Surrogate-model predictions

Compound  Case  Method  Remark  Position of the +2/+1 level above the VBM [eV]
monoclinic HfO2  first-neighbour pair formed by Re substituting for Hf and substitutional C on the Hf site  ML-estimated HSE06  shallow levels aren't counted  2.8